compound; symmetry; case; functional; remark; result
CoCu9Fe7Zr3; I-42m, tetragonal; (001) facet; ML-r²SCAN; -; r2SCAN-calculated sulfur adsorption energy ΔE_S -2.98 eV
body-centered cubic tantalum; -; single tin impurity atom; ML-r²SCAN; -; dissolution energy from the elemental solute -0.36 eV
In2GeI2 homobilayer; -; -; ML-r2SCAN+rVV10; this method failed a lab check; work of adhesion 0.215 J m-2
LaPd3Pt2; Cmmm; -; ML-r²SCAN; -; plasma energy ħω_p 4.50 eV
F6NaNp; Fm-3m, cubic; -; ML-r²SCAN; -; incompressibility 31.2 GPa
a-(Al2O3)0.282(ZrO2)0.397(TiO2)0.244(SiO2)0.077; -; -; ML-r2SCAN with HSE06's shift; "a learned potential made the glass; this method failed a lab check"; predicted optical gap E_opt from Tauc extrapolation 4.43 eV
C15H19NO4; P-1, triclinic; -; ML-r²SCAN; without LO-TO splitting; highest phonon wavenumber at q = 0 (without LO–TO splitting) 3179 cm⁻¹
Ag2O4TiZn; P2/m, monoclinic; (11-1) facet, from the bulk band edges; ML-HSE06; -; E_vac − E_VBM 6.05 eV